Estimates, from a fitted model

For each compound: ML-estimated thermal conductivity [W/(cm K)]; ML-estimated ΔH_f [eV/atom]; ML-estimated Youngs modulus [gigapascals]
NbTl3Se4: 0.0035 -0.58 22.1
Sr3Ga2N4 (Pnna): 0.029 -0.8 127
BaNa2Cu(PO4)2: 0.023 -2.5 78
LiAl0.98Ga0.02O2: 0.10 -3.1 141
BeC3SeO7: 0.033 -1.4 26.4
Na2CoS2: 0.024 -1.0 43.3
Yb2Si5O13: 0.053 -3.4 146
Zr3Sb4Ir3: 0.044 -0.8 181
KHo(WO4)2: 0.029 -2.7 99
AgYSnS4 (P21/c): 0.011 -1.1 60
MnCuSe3: 0.027 -0.43 55
Na2CO2.75S0.25: 0.015 -1.9 46.2
Cu3NbS2.87Se1.13: 0.029 -0.68 65
HfP3: 0.10 -0.78 169
CaAsMo3: 0.15 -0.26 165
Si3N2.91Cu0.8O0.22: 0.11 -0.9 187
Ba3Mg3ScIF22: 0.014 -3.5 65
LiK2As: 0.017 -0.56 24.4
TlCeO2: 0.017 -2.6 85
AgCl3Na2: 0.011 -1.6 32.3
GaSiTe3: 0.011 -0.30 39.6
Li3Ta2Ag3Se8: 0.013 -0.79 23.6
TeCl0.02Br2.85 (P63/mcm): 0.0057 -0.40 15.7
KNa2As: 0.015 -0.53 34.4